{"compound": "tetragonal Co₄Mg₃Si", "space_group": "No. 123", "method": "ML-r²SCAN", "energy of the lowest non-ferromagnetic order relative to the ferromagnetic state [meV per magnetic atom]": -28}
{"compound": "La4Au2O9", "space_group": "Pbcn", "method": "ML-r2SCAN shifted to the HSE06 gap", "predicted E_onset − E_g [eV]": 0.281}